Machine-learning estimates, not calculations

I4/mmm Gd2BiO2(103) on P4/nmm ZrSiSe(001)
functional: ML-r2SCAN+rVV10
work of separation per unit area: 0.63 J m⁻²

R-3m HgIn(01-12) on top of Pnma PbCl2(001)
functional: ML-r2SCAN+rVV10
remark: this method failed a lab check: work of separation
work of separation per unit area: 0.34 J m⁻²

Pnma Co2Si(101) on top of Fm-3m Th(100)
functional: ML-r2SCAN+rVV10
work of separation per unit area: 4 J m⁻²

I4/mmm KrF2(101) on Fd-3m La2Zr2O7(110)
functional: ML-r2SCAN+rVV10
work of separation per unit area: 0.73 J m⁻²

P6_3mc Ru7B3(10-10) on top of Im-3m Fe(110)
functional: ML-r2SCAN+rVV10
work of separation per unit area: 4.74 J m⁻²

Fm-3m NaBr(100) on top of P-3m1 Ba5Nb4O15(0001)
functional: ML-r2SCAN+rVV10
work of separation per unit area: 0.39 J m⁻²

Cmcm Ca3VN3(100) on top of R-3c Cr2O3(01-12)
functional: ML-r2SCAN+rVV10
work of separation per unit area: 1.86 J m⁻²

Pm-3m TiRe(110) on top of Fm-3m CaF2(110)
functional: ML-r2SCAN+rVV10
remark: this method failed a lab check: work of separation
work of separation per unit area: 0.74 J m⁻²